Crystal  Space group  Theory  Result
Au2Ag2CoZnF12  C2/c  ML-r²SCAN+U and HSE06  electronic permittivity 3.3
AlGeSe  P-3m1  ML-r2SCAN  electronic permittivity by r2SCAN 7.7
intermetallic RbBaBi  R-3  ML-r2SCAN  electronic permittivity 6.8
potassium titanium fluoride K3TiF7  P4/mbm  ML-HSE06  electronic permittivity 2.1
LaZnGaTiO6  C2/c  ML-r²SCANh  electronic permittivity 4.2
terbium lithium sulfide TbLiS2  I4_1md  ML-HSE06  electronic permittivity 5.3
ZnCaSeS  P3m1  ML-HSEsol  electronic permittivity 5.0
Si2NiW4O17  P2_1/m  ML-r²SCAN+U and HSE06  electronic permittivity 4.1